Estimates for ideal, clean interfaces

According to ML-predicted r²SCAN+rVV10, P6$_{3}$/mmc VP(10-10) covered by Fm-3m Cu(110) has a separation work of 2.49 J m-2.
According to ML-predicted r²SCAN+rVV10, Pm-3m TmMg(100) on I4/mmm Sr4As2O(001) (remark: this method failed a lab check: work of separation) has a separation work of 1.06 J m-2.
At the ML-predicted r²SCAN+rVV10 level, Pnma Ni$_{2}$Si(100) covered by P6$_{3}$/mmc Tc(0001) shows a separation work of 4.35 J m-2.
According to ML-predicted r²SCAN+rVV10, Fdd2 Sr$_{3}$As$_{4}$(010) covered by Fm-3m ScSe(100) (remark: this method failed a lab check: work of separation) has a separation work of 0.57 J m-2.
According to ML-predicted r²SCAN+rVV10, Fm-3m Ir(100) on Pa-3 PtAs2(100) (remark: this method failed a lab check: work of separation) has a separation work of 3.43 J m-2.
According to ML-predicted r²SCAN+rVV10, Fd-3m LaRh$_{2}$(110) covered by Im-3m Na(110) has a separation work of 1.24 J m-2.
According to ML-predicted r²SCAN+rVV10, Pm-3m SrTiO$_{3}$(100) covered by I-4 Zr$_{3}$Te(100) (remark: this method failed a lab check: work of separation) has a separation work of 2.66 J m-2.
According to ML-predicted r²SCAN+rVV10, P42/mnm MgF2(100) on P-3m1 TiS2(0001) has a separation work of 0.24 J m-2.